amorphous Ga56Ge10Se34 / ML-r2SCAN+rVV10 (remark: a learned potential made the glass) / mass density (ρ): 5.07 g/cm3
ML TiS3 contacted by AuIn2(111) / ML-r2SCAN+rVV10 / unrelaxed W_sep: 0.55 J m⁻²